Machine-learning estimates.

When cubic Cu9 In3 Pt6 Zn2 (space group #225) is calculated with ML-PBEsol, the electron-phonon resistivity at 300 K is 9 micro-ohm cm.
When tetragonal Fe12 Ge1 Rh2 Si1 (space group #123) is calculated with ML-PBEsol, the electron-phonon resistivity at 300 K is 22 micro-ohm cm.